Properties predicted by machine learning for materials that may not exist

Calculations on the In0.8125Ga0.1875As0.1875P0.8125–Mg0.9375Cd0.0625Se heterointerface, strained to InAs (001) with ML-HSE06+SOC (remark: this method failed a lab check) yield an Ec(Cd0.0625Mg0.9375Se) - Ec(In0.8125Ga0.1875As0.1875P0.8125) of 0.89 eV.